Compound, Functional, Remark, Result
"Ga0.125In0.875As/In0.5Al0.5As0.5625Sb0.4375 interface, pseudomorphic on InP(001)", ML-HSE06+SOC, this method failed a lab check, CBO (In0.5Al0.5As0.5625Sb0.4375 − In0.875Ga0.125As) 0.90 eV
"Al0.875In0.125As/AlAs interface, pseudomorphic on AlAs(110)", ML-HSE06+SOC, this method failed a lab check, CBO (AlAs − In0.125Al0.875As) -0.01 eV
"GaAs/Ga0.125In0.875P interface, pseudomorphic on In0.625Ga0.375P(110)", ML-HSE06+SOC, this method failed a lab check, CBO (In0.875Ga0.125P − GaAs) 0.07 eV
"Al0.0625In0.9375P/Al0.3125In0.6875As interface, pseudomorphic on GaAs(001)", ML-HSE06+SOC, this method failed a lab check, CBO (In0.6875Al0.3125As − In0.9375Al0.0625P) -0.08 eV
"CdSe0.1875S0.8125/Ga0.875In0.125As interface, pseudomorphic on InP(001)", ML-HSE06+SOC, this method failed a lab check, CBO (In0.125Ga0.875As − CdS0.8125Se0.1875) 0.09 eV
In0.625Al0.375Sb/In0.75Ga0.25As0.625Sb0.375 on CdSe0.75Te0.25(110), ML-HSE06+SOC, this method failed a lab check, CBO (In0.75Ga0.25As0.625Sb0.375 − In0.625Al0.375Sb) -1.07 eV
"Ge0.0625Si0.9375/Si0.875Ge0.03125Sn0.09375 interface, pseudomorphic on Si0.9375Ge0.0625(001)", ML-HSE06+SOC, this method failed a lab check, CBO (Si0.875Ge0.03125Sn0.09375 − Si0.9375Ge0.0625) -0.03 eV
"Cd0.5Zn0.5Se/AlSb0.4375As0.5625 interface, pseudomorphic on GaSb(001)", ML-HSE06+SOC, this method failed a lab check, CBO (AlAs0.5625Sb0.4375 − Zn0.5Cd0.5Se) 0.66 eV
"Ga0.75In0.25Sb/Al0.125Ga0.875As0.1875Sb0.8125 interface, pseudomorphic on AlAs0.25Sb0.75(110)", ML-HSE06+SOC, this method failed a lab check, CBO (Al0.125Ga0.875As0.1875Sb0.8125 − In0.25Ga0.75Sb) -0.04 eV
"In0.25Al0.75As0.75Sb0.25/Al0.375In0.625As interface, pseudomorphic on InP(001)", ML-HSE06+SOC, this method failed a lab check, CBO (In0.625Al0.375As − In0.25Al0.75As0.75Sb0.25) -0.56 eV
"In0.0625Al0.125Ga0.8125As/AlAs interface, pseudomorphic on MgS0.875Se0.125(110)", ML-HSE06+SOC, this method failed a lab check, CBO (AlAs − In0.0625Al0.125Ga0.8125As) 0.10 eV
"In0.25Ga0.75As0.25Sb0.75/Hg0.125Cd0.875S0.0625Se0.875Te0.0625 interface, pseudomorphic on GaSb(110)", ML-HSE06+SOC, this method failed a lab check, CBO (Hg0.125Cd0.875S0.0625Se0.875Te0.0625 − In0.25Ga0.75As0.25Sb0.75) -0.37 eV
"Ga0.6875In0.3125As/In0.75Ga0.25As0.5P0.5 interface, pseudomorphic on GaAs(001)", ML-HSE06+SOC, this method failed a lab check, CBO (In0.75Ga0.25As0.5P0.5 − In0.3125Ga0.6875As) 0.00 eV
"Ge/GaSb0.3125P0.6875 interface, pseudomorphic on Si0.25Ge0.75(001)", ML-HSE06+SOC, this method failed a lab check, CBO (GaP0.6875Sb0.3125 − Ge) 0.21 eV
In0.125Al0.5625Ga0.3125N/Mg0.125Cd0.125Zn0.75O on In0.1875Al0.8125N(0001), ML-HSE06+SOC, this method failed a lab check, CBO (Mg0.125Cd0.125Zn0.75O − In0.125Al0.5625Ga0.3125N) -0.77 eV
In0.4375Al0.375Ga0.1875P/In0.3125Al0.0625Ga0.625P on GaAs0.875P0.125(001), ML-HSE06+SOC, this method failed a lab check, CBO (In0.3125Al0.0625Ga0.625P − In0.4375Al0.375Ga0.1875P) 0.11 eV
"In0.0625Al0.625Ga0.3125N/Ga0.375Al0.625N interface, pseudomorphic on AlN(0001)", ML-HSE06+SOC, this method failed a lab check, CBO (Al0.625Ga0.375N − In0.0625Al0.625Ga0.3125N) 0.29 eV
"In0.1875Al0.625Ga0.1875As/Ga0.625In0.375P interface, pseudomorphic on GaAs(001)", ML-HSE06+SOC, this method failed a lab check, CBO (In0.375Ga0.625P − In0.1875Al0.625Ga0.1875As) -0.06 eV
InAs0.25P0.75/In0.6875Al0.3125As on InSb(110), ML-HSE06+SOC, this method failed a lab check, CBO (In0.6875Al0.3125As − InAs0.25P0.75) 0.06 eV
"AlSb0.375P0.625/GaAs0.3125P0.4375Sb0.25 interface, pseudomorphic on GaAs(110)", ML-HSE06+SOC, this method failed a lab check, CBO (GaAs0.3125P0.4375Sb0.25 − AlP0.625Sb0.375) 0.42 eV
"Al0.5In0.5As/Al0.75In0.25Sb interface, pseudomorphic on InP(001)", ML-HSE06+SOC, this method failed a lab check, CBO (In0.25Al0.75Sb − In0.5Al0.5As) 0.34 eV
"Ge0.78125Si0.21875/ZnS0.25Se0.625Te0.125 interface, pseudomorphic on GaAs(001)", ML-HSE06+SOC, this method failed a lab check, CBO (ZnS0.25Se0.625Te0.125 − Si0.21875Ge0.78125) 0.04 eV
CdTe/Hg0.625Cd0.375Te on GaSb(001), ML-HSE06+SOC, this method failed a lab check, CBO (Hg0.625Cd0.375Te − CdTe) -0.76 eV
In0.5625Ga0.4375As/In0.9375Al0.0625As0.6875P0.3125 on AlSb(001), ML-HSE06+SOC, this method failed a lab check, CBO (In0.9375Al0.0625As0.6875P0.3125 − In0.5625Ga0.4375As) 0.18 eV